Pm-3m TmTl(111) on I4/mmm Ba2SnO4(001)
functional: ML-r2SCAN+rVV10
remark: this method failed a lab check
work of separation: 1.52 J/m²

CoCu$_{10}$Si (cobalt copper silicide) [I4/mmm, no. 139]
functional: ML-r2SCAN
plasma frequency: 4.82 eV